Machine-learning estimates, not calculations

HfO2, interstitially diffusing Mg carrying total charge 0, polar orthorhombic by estimated HSE06 → migration enthalpy 1.83 eV
hexagonal La2O3 (P-3m1), Fe_La substitutional defect immediately neighbouring a vacancy left by a missing O atom by estimated HSE06 (remark: shallow levels aren't counted) → thermodynamic -3/-4 level above the valence band 5.12 eV